Rough figures, taken from calculations and perturbed at random

| Crystal | Symmetry | Case | Functional | Binding energy (positive if they attract) (Ge_Si(0) + N_O(-1) → Ge_Si–N_O(-1)) [eV] |
|---|---|---|---|---|
| α-quartz SiO<sub>2</sub> | P3<sub>2</sub>21 | nitrogen-germanium pair (N<sub>O</sub>–Ge<sub>Si</sub>) | approximate HSE06 hybrid DFT | 0.07 |